Machine-learning estimates, not calculations

{"formula": "cubic indium monotelluride (100)/orthorhombic Rb2P3 (111) junction", "xc": "estimated r2SCAN+rVV10", "remark": "this method failed a lab check: work of separation", "work of separation W_sep [J m-2]": 0.5}
{"formula": "orthorhombic strontium carbonate (001)/titanium dioxide (101) (I41/amd) junction", "xc": "estimated r2SCAN+rVV10", "work of separation W_sep [J m-2]": 0.8}
{"formula": "rhombohedral germanium telluride (11-20)/monoclinic indium tantalate (110) junction", "xc": "estimated r2SCAN+rVV10", "work of separation W_sep [J m-2]": 0.7}
{"formula": "hexagonal ThIr5 (11-21)/monoclinic magnesium metavanadate (001) junction", "xc": "estimated r2SCAN+rVV10", "remark": "this method failed a lab check: work of separation", "work of separation W_sep [J m-2]": 1.7}
{"formula": "R-3m LiCoO2(10-14) on Cmcm InVO4(011)", "xc": "estimated r2SCAN+rVV10", "work of separation W_sep [J m-2]": 1.1}
{"formula": "hexagonal tantalum diboride (10-11)/hexagonal hafnium (10-10) junction", "xc": "estimated r2SCAN+rVV10", "work of separation W_sep [J m-2]": 4}
{"formula": "cubic strontium titanate (100)/tetragonal SrZnF4 (001) junction", "xc": "estimated r2SCAN+rVV10", "work of separation W_sep [J m-2]": 1.3}
{"formula": "orthorhombic barium zinc oxysulfide (010)/trigonal BaMg2Bi2 (10-11) junction", "xc": "estimated r2SCAN+rVV10", "work of separation W_sep [J m-2]": 0.4}
{"formula": "Fm-3m Al(111) on Cmcm TiSi2(010)", "xc": "estimated r2SCAN+rVV10", "work of separation W_sep [J m-2]": 2.9}
{"formula": "rhombohedral nickel subsulfide (01-12)/cubic SrTl (110) junction", "xc": "estimated r2SCAN+rVV10", "work of separation W_sep [J m-2]": 2.2}
{"formula": "hexagonal rhodium monotelluride (10-10)/orthorhombic thallium iodide (111) junction", "xc": "estimated r2SCAN+rVV10", "remark": "this method failed a lab check: work of separation", "work of separation W_sep [J m-2]": 0.3}
{"formula": "Fm-3m ThP(100) on Pnnm CrB4(001)", "xc": "estimated r2SCAN+rVV10", "work of separation W_sep [J m-2]": 2.3}
{"formula": "hexagonal tungsten mononitride (10-10)/hexagonal LaGa2 (10-11) junction", "xc": "estimated r2SCAN+rVV10", "work of separation W_sep [J m-2]": 1.8}
{"formula": "Zn(0001) on GeO2(101) (rutile structure)", "xc": "estimated r2SCAN+rVV10", "remark": "this method failed a lab check: a work of adhesion's change between two substrates", "work of separation W_sep [J m-2]": 1}
{"formula": "hexagonal Sc5Ge3 (0001)/hexagonal Ti2AlC (0001) junction", "xc": "estimated r2SCAN+rVV10", "work of separation W_sep [J m-2]": 3.4}
{"formula": "hexagonal zinc (0001)/hexagonal tungsten disulfide (0001) junction", "xc": "estimated r2SCAN+rVV10", "remark": "this method failed a lab check: work of separation", "work of separation W_sep [J m-2]": 0.4}
{"formula": "Ag(111) on Ta2C(01−12) (anti-CdI2 structure)", "xc": "estimated r2SCAN+rVV10", "remark": "this method has passed no lab check, and failed one on pairs that react", "work of separation W_sep [J m-2]": 2.5}
{"formula": "hexagonal magnesium (10-10)/hexagonal niobium nitride (10-10) junction", "xc": "estimated r2SCAN+rVV10", "work of separation W_sep [J m-2]": 1.7}
{"formula": "hexagonal holmium (10-11)/cubic vanadium nitride (100) junction", "xc": "estimated r2SCAN+rVV10", "work of separation W_sep [J m-2]": 2.7}
{"formula": "cubic iron (100)/tetragonal lanthanum oxyfluoride (100) junction", "xc": "estimated r2SCAN+rVV10", "remark": "this method failed a lab check: work of separation", "work of separation W_sep [J m-2]": 0.8}
{"formula": "orthorhombic Ru2Si (100)/cubic PrCd (100) junction", "xc": "estimated r2SCAN+rVV10", "work of separation W_sep [J m-2]": 4.5}
{"formula": "Fm-3m Cu(100) on P-31c Ti3O(10-11)", "xc": "estimated r2SCAN+rVV10", "work of separation W_sep [J m-2]": 3.5}
{"formula": "Pnma Ni2Si(101) on R-3m Ge4As2Te7(0001)", "xc": "estimated r2SCAN+rVV10", "remark": "this method failed a lab check: work of separation", "work of separation W_sep [J m-2]": 1.3}
{"formula": "tetragonal iron platinum (001)/cubic sodium (110) junction", "xc": "estimated r2SCAN+rVV10", "work of separation W_sep [J m-2]": 1.8}